Compound & Symmetry & Functional & Unsigned hydrostatic piezo coefficient d$_{h}$ [pC/N] \\
\hline
tetragonal BNaO$_{2}$ & #122 & ML-r2SCAN & 0.0 \\